Machine-learning estimates, not calculations

Cmcm CaTi2O4(010) on Cmcm VB(010) by ML-r2SCAN+rVV10 → W_sep 3.3 J m-2
rhombohedral nickel(II) sulfide (11-20)/tetragonal lanthanum oxybromide (001) interface by ML-r2SCAN+rVV10 (remark: this method failed a lab check: work of separation) → W_sep 0.3 J m-2
film of cobalt aluminide (110) on silica (111) (α-cristobalite type) by ML-r2SCAN+rVV10 (remark: this method failed a lab check: a work of adhesion's change between two substrates) → W_sep 1 J m-2
film of potassium (110) on scheelite-structured calcium tungstate (001) by ML-r2SCAN+rVV10 (remark: this method failed a lab check: a work of adhesion's change between two substrates) → W_sep 0.6 J m-2
cubic calcium (100)/hexagonal CaIn2P2 (10-12) interface by ML-r2SCAN+rVV10 (remark: this method failed a lab check: work of separation) → W_sep 2.1 J m-2
rhombohedral barium hexafluorogermanate (11-20)/trigonal GST (0001) interface by ML-r2SCAN+rVV10 → W_sep 0.2 J m-2
β-Mo2N (001)/orthorhombic Bi2TeO6 (010) interface by ML-r2SCAN+rVV10 (remark: this method failed a lab check: work of separation) → W_sep 2.6 J m-2
tetragonal iron platinum (001)/cubic tantalum carbide (100) interface by ML-r2SCAN+rVV10 → W_sep 3.5 J m-2
film of rhenium (0001) on silicon nitride (10−10) (β-silicon nitride type) by ML-r2SCAN+rVV10 (remark: this method failed its lab check) → W_sep 2.7 J m-2
I-42m Cu2ZnGeS4(001) on I4/mmm BaO2(001) by ML-r2SCAN+rVV10 → W_sep 0.6 J m-2
Pm-3m LuPd(110) on Fm-3m InTe(100) by ML-r2SCAN+rVV10 → W_sep 1.7 J m-2
cubic LaZn (110)/rhombohedral MgAl2Se4 (0001) interface by ML-r2SCAN+rVV10 (remark: this method failed a lab check: work of separation) → W_sep 0.6 J m-2
film of rhodium (001) on Si-terminated FeSi-structured cobalt monosilicide (111) by ML-r2SCAN+rVV10 (remark: this method has passed no lab check, and failed one on pairs that react) → W_sep 4.8 J m-2
α2-Ti3Al (10-10)/monoclinic Pt3Si (110) interface by ML-r2SCAN+rVV10 → W_sep 5.1 J m-2
hexagonal pentatitanium trisilicide (10-10)/marcasite-type copper diselenide (010) interface by ML-r2SCAN+rVV10 → W_sep 3.4 J m-2
rhombohedral PtTe (0001)/cubic trimolybdenum silicide (100) interface by ML-r2SCAN+rVV10 → W_sep 2.3 J m-2
trigonal silver subfluoride (01-11)/hexagonal dihafnium sulfide (0001) interface by ML-r2SCAN+rVV10 → W_sep 3.9 J m-2
Fm-3m ScSb(100) on I4/mmm TiAl3(112) by ML-r2SCAN+rVV10 → W_sep 1.6 J m-2
tetragonal NbPd3 (112)/chalcopyrite CaGeN2 (100) interface by ML-r2SCAN+rVV10 (remark: this method failed a lab check: work of separation) → W_sep 3.1 J m-2
CsCl-type SmRh (110)/D0a TaNi3 (001) interface by ML-r2SCAN+rVV10 → W_sep 3.4 J m-2
AgMg(110) on Nb2C(01−11) (anti-CdI2 structure) by ML-r2SCAN+rVV10 (remark: this method has passed no lab check, and failed one on pairs that react) → W_sep 2.3 J m-2
fcc rhodium (111)/monoclinic Pd5B2 (100) interface by ML-r2SCAN+rVV10 → W_sep 3.9 J m-2
I-42d AgGaTe2(103) on Fm-3m BaF2(110) by ML-r2SCAN+rVV10 → W_sep 0.3 J m-2
tetragonal ditungsten boride (001)/Ruddlesden-Popper Ba2ZrS4 (001) interface by ML-r2SCAN+rVV10 (remark: this method failed a lab check: work of separation) → W_sep 1.9 J m-2